# Approximate values from a learned model for materials that may not exist (not calculations)

With ML-HSE06, we obtain for the (010) ScSe4SrY surface [No. 11] (from the bulk band edges) an IP of 5.68 eV.
With ML-r2SCAN, we obtain for HfO5Sc2 [No. 63] (at 300 K) an isotopically pure lattice thermal conductivity of 12.0 W m⁻¹ K⁻¹.
With ML-r2SCAN+rVV10 with HSE06 band edges, we obtain for a film of TiPtSn (110) on AgGaS2 (110) an Ev(film) - Ev(substrate) of 1.05 eV.
Calculations on monolayer Bi2Te3 on Rh(100) with ML-r2SCAN+rVV10 with HSE06 band edges (remark: this method failed a lab check) yield an n-type SBH of -0.51 eV.
Calculations on Tl7WZn8 [No. 12] with ML-r2SCAN yield an E_f of 0.16 eV atom⁻¹.
Calculations on the (102) AgAu2Ta surface [No. 123] with ML-PBEsol yield a WF of 4.83 eV.
Calculations on the Zn0.625Mg0.375S0.9375Te0.0625/HgMgS (18.75% Hg) heterojunction, strained to AlP (001) with ML-HSE06 with spin–orbit coupling (remark: this method failed a lab check) yield an Ev(first layer) - Ev(second layer) of 0.60 eV.
Calculations on the (012) Cu3Y surface [No. 71] with ML-r2SCAN+rVV10 yield a WF of 3.50 eV.